Compound	Space group	Theory	Result
orthorhombic C13H11ClO2	Cmc21, #36	ML-HSE06 hybrid DFT	estimated direct gap Eg^dir 3.89 eV
K2Ag5Te5	Cmcm	ML-r²SCAN+rVV10	modulus of elasticity in tension 30.2 GPa
cubic AlNb3As6	P-43n, #218	ML-r2SCAN meta-GGA	energy of cohesion 4.50 eV per atom
C9H19Cl2N3O5Mn	P-1	ML-r²SCAN+rVV10	heat of formation with spin-orbit effects included -0.51 eV per atom